compound	space group	method	result
Hf₂USnPd	P6₃/mmc, No. 194	ML-r²SCAN	volume 21.7 A^3/atom
ZnMgRuP2	I-4m2	ML-r²SCAN	transverse sound velocity 2.90 km s⁻¹